# Approximate values from a learned model (not first-principles results)

Calculations on monolayer WS2 on Bi(01-12) with ML-r2SCAN+rVV10 with HSE06 band edges (remark: this method failed a lab check) yield a Schottky barrier Φ_n of 0.5 eV.